# Machine-learning estimates (not first-principles results)

ML-DFT-r2SCAN predicts that Rb2(AsF6)F2 (#12) has a hole eff. mass of 18.8 m0. ML-DFT-r2SCAN predicts that CaCu3ClF7 (Pmn21) has a hole eff. mass of 6.5 m0. ML-r2SCAN+rVV10 gives Cd12H11ClN4O2 (#2) a hole eff. mass of 2.05 m0. ML-r2SCAN+rVV10 predicts that LiGeCl3 (#161) has a hole eff. mass of 2.17 m0. ML-DFT-r2SCAN predicts that SrVOF5 (#57) has a hole eff. mass of 9.1 m0. ML-r2SCAN+rVV10 predicts that C14H13AgCl6N5P (P-1) has a hole eff. mass of 8.7 m0. ML-DFT-r2SCAN gives CaGeBr6 (P2) a hole eff. mass of 3.3 m0. ML-DFT-r2SCAN gives Li2CaMnS4 (#121) a hole eff. mass of 1.32 m0. ML-r2SCAN+U gives Mn2Y2ZnTe2O12 (R-3) a hole eff. mass of 8.8 m0. ML-DFT-r2SCAN gives Ba3RaTa6Sb2O24 (#2) a hole eff. mass of 6.4 m0. ML-DFT-r2SCAN gives Li4Cr2C2O5F8 (#12) a hole eff. mass of 24.8 m0. ML-r2SCAN+U predicts that Cu3NiO(AsO4)2 (#14) has a hole eff. mass of 11.2 m0. ML-r2SCAN+rVV10 predicts that Ac2GaN3 (#14) has a hole eff. mass of 1.54 m0. ML-DFT-r2SCAN gives Ag3Ga6O10I (#14) a hole eff. mass of 3.04 m0. ML-r2SCAN+rVV10 predicts that SrCaCdP2 (#36) has a hole eff. mass of 0.49 m0. ML-r2SCAN+rVV10 predicts that NaGaGeAs2 (#160) has a hole eff. mass of 0.33 m0.